Estimates, from a fitted model

For each compound: ML-estimated index of refraction; ML-estimated bulk modulus [gigapascals]; ML-estimated highest optical phonon frequency [meV]; ML-estimated band gap [eV]; ML-estimated enthalpy of formation ΔH_f [eV/atom]
Y3CO4, 2.14, 134, 131, 3.11, -3.20
Cs4I3Cl7, 1.69, 9.3, 33.0, 2.86, -1.44
Cd0.17Mn0.83Te, 2.91, 34.9, 24.3, 1.84, -0.52
ZnHF3, 1.45, 60, 198, 7.90, -2.29
Na2VNbO6, 1.92, 51, 117, 3.04, -2.55
Ba0.2Sr0.8CO3, 1.64, 60, 192, 6.43, -2.54
KInSi2O6, 1.67, 86, 131, 5.25, -2.74
cubic Li3S4Ta (P-43m, #215), 1.90, 13.1, 61.3, 3.84, -1.34
Bi0.99Sb0.01I3, 3.10, 11.6, 18.9, 1.82, -0.38
Na5SbO5, 1.65, 55, 83.1, 3.48, -1.81
Mg2Li2Se3O12, 1.64, 55, 125, 5.36, -1.65
LuSr3B3O9, 1.74, 83, 166, 6.30, -3.26
K3BPdF8, 1.40, 29.3, 120, 3.14, -2.76
CaCoS2, 2.63, 59, 46.0, 1.13, -1.38
NiLu2SrO5, 2.04, 148, 96.3, 2.44, -3.08
C0.75Se0.25, 2.26, 15.1, 252, 2.10, 0.43